# Surrogate-model predictions for materials that may not exist (not calculations)

ML-HSE06+SOC gives the InAs0.4375P0.5625/GaAs0.8125P0.1875 heterojunction grown on GaAs(001) (remark: this method failed a lab check) a valence band offset ΔEv (positive if lower in GaAs0.8125P0.1875) of 0.09 eV.

ML-HSE06+SOC predicts that the MgSe/GaSb heterojunction grown on InP(001) (remark: this method failed a lab check) has a valence band offset ΔEv (positive if lower in GaSb) of -2.49 eV.

ML-HSE06+SOC gives the AlAs0.125Sb0.875/Al0.9375Ga0.0625As0.0625Sb0.9375 heterojunction grown on GaSb(001) (remark: this method failed a lab check) a valence band offset ΔEv (positive if lower in Al0.9375Ga0.0625As0.0625Sb0.9375) of -0.06 eV.

ML-HSE06+SOC predicts that the CdSe/AlP0.375Sb0.625 heterojunction grown on InP(001) (remark: this method failed a lab check) has a valence band offset ΔEv (positive if lower in AlP0.375Sb0.625) of -0.89 eV.

ML-HSE06+SOC gives the In0.375Al0.4375Ga0.1875Sb/GaAs0.375Sb0.625 heterojunction grown on GaSb(110) (remark: this method failed a lab check) a valence band offset ΔEv (positive if lower in GaAs0.375Sb0.625) of 0.07 eV.

ML-HSE06+SOC gives In0.5Ga0.5P/Al0.25Ga0.75P on GaAs(001) (remark: this method failed a lab check) a valence band offset ΔEv (positive if lower in Al0.25Ga0.75P) of -0.04 eV.

ML-HSE06+SOC gives the Al0.6875Ga0.3125As0.1875Sb0.8125/CdS0.9375Te0.0625 heterojunction grown on AlSb(001) (remark: this method failed a lab check) a valence band offset ΔEv (positive if lower in CdS0.9375Te0.0625) of 1.25 eV.

ML-HSE06+SOC predicts that the In0.3125Al0.6875N/Mg0.3125Cd0.125Zn0.5625O heterojunction grown on ZnO(0001) (remark: this method failed a lab check) has a valence band offset ΔEv (positive if lower in Mg0.3125Cd0.125Zn0.5625O) of 0.12 eV.

ML-HSE06+SOC gives the In0.1875Al0.8125As/Si0.59375Ge0.40625 heterojunction grown on Al0.75Ga0.25As(001) (remark: this method failed a lab check) a valence band offset ΔEv (positive if lower in Si0.59375Ge0.40625) of -0.56 eV.

ML-HSE06+SOC predicts that the Si0.5Ge0.5/Si0.46875Ge0.53125 heterojunction grown on Si0.84Ge0.16(001) (remark: this method failed a lab check) has a valence band offset ΔEv (positive if lower in Si0.46875Ge0.53125) of -0.03 eV.

ML-HSE06+SOC gives GaSb/In0.3125Al0.625Ga0.0625Sb on GaSb(001) (remark: this method failed a lab check) a valence band offset ΔEv (positive if lower in In0.3125Al0.625Ga0.0625Sb) of 0.17 eV.

ML-HSE06+SOC predicts that the In0.3125Ga0.6875As/In0.1875Al0.625Ga0.1875P heterojunction grown on GaAs(001) (remark: this method failed a lab check) has a valence band offset ΔEv (positive if lower in In0.1875Al0.625Ga0.1875P) of 0.86 eV.

ML-HSE06+SOC gives In0.375Ga0.625As/Hg0.4375Zn0.5Mg0.0625Se0.8125Te0.1875 on InP(001) (remark: this method failed a lab check) a valence band offset ΔEv (positive if lower in Hg0.4375Zn0.5Mg0.0625Se0.8125Te0.1875) of 0.33 eV.

ML-HSE06+SOC predicts that the InAs0.625P0.375/In0.25Al0.75As0.75Sb0.25 heterojunction grown on InP(001) (remark: this method failed a lab check) has a valence band offset ΔEv (positive if lower in In0.25Al0.75As0.75Sb0.25) of 0.01 eV.

ML-HSE06+SOC gives the Al0.9375Ga0.0625As0.875P0.125/In0.5625Al0.4375P heterojunction grown on InP(001) (remark: this method failed a lab check) a valence band offset ΔEv (positive if lower in In0.5625Al0.4375P) of 0.18 eV.

ML-HSE06+SOC predicts that InAs0.8125Sb0.1875/In0.4375Al0.5625Sb on GaSb(001) (remark: this method failed a lab check) has a valence band offset ΔEv (positive if lower in In0.4375Al0.5625Sb) of -0.31 eV.